A fitted model's guesses for real and hypothetical materials (not first-principles results):

monoclinic barium zinc bismuth phosphide Ba2ZnBiP(10-1) slab (space group P2_1/m)
functional: ML-r2SCAN+rVV10
ionisation energy: 3.4 eV

BaFe2V2O8 (space group R-3), (0001) surface
functional: ML-r2SCAN+U
ionisation energy: 3.3 eV